Estimates, from a fitted model

ML-estimated Debye temperature Θ_D [K]:
Ni$_4$Sb$_{4.5}$Sn$_{7.5}$, 250
EuBiS, 171
FeSn$_{1.6}$In$_{0.4}$, 277
Ti2InC0.6O0.4, 448
SrTiSb$_2$Pd$_2$, 229
Cr$_{0.8}$Bi$_{0.2}$GeTe$_3$, 191
NdInTe$_2$, 173
As$_{0.12}$P$_{1.88}$Mg$_5$, 467
Ti3Ni5B2, 508
KLaH$_2$S$_2$O$_9$, 361
K6Cr3P8, 258
Cr$_{1.85}$Fe$_{0.15}$GeC, 503
K2Ni3Se4, 177
Ir$_{0.91}$Se$_{0.6}$O$_{1.4}$, 334
Y$_3$Co$_4$Zn$_{13}$, 355
Fe2Hf0.88Ti0.12 (P63/mmc), 387